BiS3Sr (space group R3, no. 146); ML-r²SCAN shifted to the HSE06 gap; refractive index at 589 nm (across c) 3.2
Cl4Cs2Sn (space group I4/mmm, no. 139); ML-r²SCAN+rVV10 shifted to the HSE06 gap; refractive index at 589 nm (across c) 2.2
BeCu2Se4Sn (space group I-4, no. 82); ML-r²SCAN shifted to the HSE06 gap; refractive index at 589 nm (across c) 3.4
BiGa2S4 (space group I4/m, no. 87); ML-r²SCAN+rVV10 shifted to the HSE06 gap; refractive index at 589 nm (across c) 2.8